# Properties predicted by machine learning for materials that may not exist

Calculations on an YSb contact on AlN(000-1) with ML-r2SCAN with HSE06 band edges (remark: this method failed a lab check) yield a Schottky barrier height for electrons of 2.4 eV. With ML-r2SCANh, we obtain for K6WN4 (Pmna, orthorhombic) an E_form of -0.3 eV/atom.